According to ML-HSE06 + spin-orbit coupling, InP/Al0.625Ga0.375As0.5Sb0.5 on InP(001) (remark: this method failed a lab check) has a ΔE$_v$ (InP relative to Al$_{0.625}$Ga$_{0.375}$As$_{0.5}$Sb$_{0.5}$) of -0.6 eV.

At the ML-HSE06 + spin-orbit coupling level, the Si$_{1-x}$Ge$_x$ (x = 0.71875)–Si$_{1-x}$Ge$_x$ (x = 0.09375) heterointerface, (001) orientation, at the in-plane lattice constant of Si (remark: this method failed a lab check) shows a ΔE$_v$ (Si$_{0.28125}$Ge$_{0.71875}$ relative to Si$_{0.90625}$Ge$_{0.09375}$) of 0.7 eV.

At the ML-HSE06 + spin-orbit coupling level, Hg0.5Mg0.5Te/CdTe on MgTe(001) (remark: this method failed a lab check) shows a ΔE$_v$ (Hg$_{0.5}$Mg$_{0.5}$Te relative to CdTe) of -0.1 eV.

At the ML-HSE06 + spin-orbit coupling level, Cd0.125Mg0.875Te/Hg0.125Cd0.875Te on CdTe(001) (remark: this method failed a lab check) shows a ΔE$_v$ (Cd$_{0.125}$Mg$_{0.875}$Te relative to Hg$_{0.125}$Cd$_{0.875}$Te) of -0.6 eV.

At the ML-HSE06 + spin-orbit coupling level, In0.875Ga0.125As/In0.125Al0.875As0.125Sb0.875 on InP(110) (remark: this method failed a lab check) shows a ΔE$_v$ (In$_{0.875}$Ga$_{0.125}$As relative to In$_{0.125}$Al$_{0.875}$As$_{0.125}$Sb$_{0.875}$) of -0.4 eV.

According to ML-HSE06 + spin-orbit coupling, the GaSb–Zn$_x$Cd$_{1-x}$Se (x = 0.1875) heterointerface, (110) orientation, at the in-plane lattice constant of InAs (remark: this method failed a lab check) has a ΔE$_v$ (GaSb relative to Zn$_{0.1875}$Cd$_{0.8125}$Se) of 1.5 eV.

According to ML-HSE06 + spin-orbit coupling, the GaAs$_{1-x}$P$_x$ (x = 0.75)–AlAs$_{1-x}$Sb$_x$ (x = 0.0625) heterointerface, (001) orientation, at the in-plane lattice constant of Al$_{0.3125}$Ga$_{0.6875}$As (remark: this method failed a lab check) has a ΔE$_v$ (GaAs$_{0.25}$P$_{0.75}$ relative to AlAs$_{0.9375}$Sb$_{0.0625}$) of 0.2 eV.

According to ML-HSE06 + spin-orbit coupling, In0.125Ga0.875As/AlAs0.9375P0.0625 on InP(001) (remark: this method failed a lab check) has a ΔE$_v$ (In$_{0.125}$Ga$_{0.875}$As relative to AlAs$_{0.9375}$P$_{0.0625}$) of 0.5 eV.

According to ML-HSE06 + spin-orbit coupling, the InAs$_{1-x}$P$_x$ (x = 0.3125)–Al$_x$Ga$_{1-x}$As (x = 0.875) heterointerface, (110) orientation, at the in-plane lattice constant of InP (remark: this method failed a lab check) has a ΔE$_v$ (InAs$_{0.6875}$P$_{0.3125}$ relative to Al$_{0.875}$Ga$_{0.125}$As) of 0.3 eV.

At the ML-HSE06 + spin-orbit coupling level, the InAs$_{1-x}$P$_x$ (x = 0.1875)–Zn$_{0.125}$Mg$_{0.875}$S$_{0.75}$Te$_{0.25}$ heterointerface, (001) orientation, at the in-plane lattice constant of AlAs (remark: this method failed a lab check) shows a ΔE$_v$ (InAs$_{0.8125}$P$_{0.1875}$ relative to Zn$_{0.125}$Mg$_{0.875}$S$_{0.75}$Te$_{0.25}$) of 1.3 eV.

At the ML-HSE06 + spin-orbit coupling level, In0.125Ga0.875As0.1875Sb0.8125/InAs on GaP(001) (remark: this method failed a lab check) shows a ΔE$_v$ (In$_{0.125}$Ga$_{0.875}$As$_{0.1875}$Sb$_{0.8125}$ relative to InAs) of 0.7 eV.

According to ML-HSE06 + spin-orbit coupling, the Zn$_x$Cd$_{1-x}$Se (x = 0.3125)–Al$_{0.0625}$Ga$_{0.9375}$As$_{0.0625}$Sb$_{0.9375}$ heterointerface, (001) orientation, at the in-plane lattice constant of GaSb (remark: this method failed a lab check) has a ΔE$_v$ (Zn$_{0.3125}$Cd$_{0.6875}$Se relative to Al$_{0.0625}$Ga$_{0.9375}$As$_{0.0625}$Sb$_{0.9375}$) of -1.3 eV.

According to ML-HSE06 + spin-orbit coupling, the AlAs$_{1-x}$Sb$_x$ (x = 0.5)–In$_{0.4375}$Al$_{0.375}$Ga$_{0.1875}$As heterointerface, (110) orientation, at the in-plane lattice constant of AlP$_{0.3125}$Sb$_{0.6875}$ (remark: this method failed a lab check) has a ΔE$_v$ (AlAs$_{0.5}$Sb$_{0.5}$ relative to In$_{0.4375}$Al$_{0.375}$Ga$_{0.1875}$As) of 0.1 eV.

According to ML-HSE06 + spin-orbit coupling, the Al$_x$Ga$_{1-x}$P (x = 0.625)–AlAs$_{1-x}$P$_x$ (x = 0.375) heterointerface, (001) orientation, at the in-plane lattice constant of GaAs (remark: this method failed a lab check) has a ΔE$_v$ (Al$_{0.625}$Ga$_{0.375}$P relative to AlAs$_{0.625}$P$_{0.375}$) of 0.0 eV.

At the ML-HSE06 + spin-orbit coupling level, the Hg$_x$Mg$_{1-x}$Te (x = 0.625)–Zn$_{0.1875}$Cd$_{0.0625}$Mg$_{0.75}$Te heterointerface, (110) orientation, at the in-plane lattice constant of CdTe (remark: this method failed a lab check) shows a ΔE$_v$ (Hg$_{0.625}$Mg$_{0.375}$Te relative to Zn$_{0.1875}$Cd$_{0.0625}$Mg$_{0.75}$Te) of 0.5 eV.

At the ML-HSE06 + spin-orbit coupling level, the In$_{0.625}$Ga$_{0.375}$As$_{0.5625}$P$_{0.4375}$–InP heterointerface, (001) orientation, at the in-plane lattice constant of InP (remark: this method failed a lab check) shows a ΔE$_v$ (In$_{0.625}$Ga$_{0.375}$As$_{0.5625}$P$_{0.4375}$ relative to InP) of 0.3 eV.